Surrogate-model predictions

## SrCaGe(001) covered by YbHg(100)
estimated r²SCAN+rVV10 results
remark: this method failed a lab check: work of separation
work of separation: 1.41 J/m²

## Fm-3m VN(100) on Fm-3m Ir2P(100)
estimated r²SCAN+rVV10 results
work of separation: 3.22 J/m²

## C2/m Ta2Te3(20-1) on Cmm2 V2MoO8(010)
estimated r²SCAN+rVV10 results
remark: this method failed a lab check: work of separation
work of separation: 0.36 J/m²

## Ti3AlC2(0001) covered by Hf2S(0001)
estimated r²SCAN+rVV10 results
work of separation: 3.64 J/m²

## In2O3(01−12) (corundum structure)–V(110) interface
estimated r²SCAN+rVV10 results
remark: this method failed a lab check: a work of adhesion's change between two substrates
work of separation: 4.11 J/m²

## Nb2C(100) covered by Ni3Sn4(001)
estimated r²SCAN+rVV10 results
work of separation: 2.82 J/m²

## NaNO3(10-11) covered by InF3(01-12)
estimated r²SCAN+rVV10 results
work of separation: 0.74 J/m²

## YScO3(001) covered by NdScO3(100)
estimated r²SCAN+rVV10 results
work of separation: 3.04 J/m²

## AlF3(11-20) covered by YSe(100)
estimated r²SCAN+rVV10 results
remark: this method failed a lab check: work of separation
work of separation: 0.78 J/m²

## ZnTiO3(10−14) (ilmenite type)–Sr(001) interface
estimated r²SCAN+rVV10 results
remark: this method failed a lab check: a work of adhesion's change between two substrates
work of separation: 1.49 J/m²

## Mo(110) covered by HfSi(110)
estimated r²SCAN+rVV10 results
work of separation: 4.14 J/m²

## MgI2(0001) covered by RbI(100)
estimated r²SCAN+rVV10 results
work of separation: 0.16 J/m²

## ZrOS(110) covered by LaScO3(001)
estimated r²SCAN+rVV10 results
work of separation: 1.91 J/m²

## Sr3SnO(110) covered by HfMo2(110)
estimated r²SCAN+rVV10 results
work of separation: 1.93 J/m²

## Fm-3m TbTe(100) on Pca21 PtGeSe(010)
estimated r²SCAN+rVV10 results
remark: this method failed a lab check: work of separation
work of separation: 1.3 J/m²

## hexagonal CdS(11-20) covered by K2PdCl4(001)
estimated r²SCAN+rVV10 results
work of separation: 0.31 J/m²

## CoCr2O4(100) covered by SiC(100) [F-43m]
estimated r²SCAN+rVV10 results
work of separation: 6.67 J/m²

## R-3m RbLaO2(10-14) on Pnma Ca2Sn(001)
estimated r²SCAN+rVV10 results
work of separation: 0.67 J/m²

## P4/mcc TaTe4(100) on I4/mmm In(001)
estimated r²SCAN+rVV10 results
work of separation: 0.66 J/m²

## RbLuSe2(10-14) covered by Pd20Te7(11-20)
estimated r²SCAN+rVV10 results
remark: this method failed a lab check: work of separation
work of separation: 0.87 J/m²

## Ti3InN(100) covered by Cs(100)
estimated r²SCAN+rVV10 results
work of separation: 0.63 J/m²

## Fm-3m Co2MnGa(100) on I4/mcm Pt3Ge(101)
estimated r²SCAN+rVV10 results
work of separation: 4.16 J/m²

## FeNi3(100) covered by ScPt3(100)
estimated r²SCAN+rVV10 results
work of separation: 4.33 J/m²

## V3Ge(110) covered by NbIr3(110)
estimated r²SCAN+rVV10 results
work of separation: 7.01 J/m²

## P21/c HfO2(10-1) on P-3m1 MgBr2(0001)
estimated r²SCAN+rVV10 results
work of separation: 0.29 J/m²

## BaMg2Sb2(0001) covered by cubic CdS(110)
estimated r²SCAN+rVV10 results
work of separation: 0.84 J/m²

## Pm-3m NdB6(111) on P-3m1 Nd2O3(0001)
estimated r²SCAN+rVV10 results
remark: this method failed a lab check: work of separation
work of separation: 1.09 J/m²

## Im-3m V(100) on I4/m Zr5Te4(110)
estimated r²SCAN+rVV10 results
work of separation: 2.21 J/m²

## Os(0001) on Mo-ended SrMoO3(001) (cubic perovskite structure)
estimated r²SCAN+rVV10 results
remark: this method has passed no lab check, and failed one on pairs that react
work of separation: 2.93 J/m²

## Nb3Sn(100) covered by ZrTe3(001)
estimated r²SCAN+rVV10 results
work of separation: 2.03 J/m²

## P63/mmc Os(10-10) on Ibam Ti6Ge5(010)
estimated r²SCAN+rVV10 results
work of separation: 4.8 J/m²

## Ru2B3(10-12) covered by TiAl(110)
estimated r²SCAN+rVV10 results
work of separation: 4.45 J/m²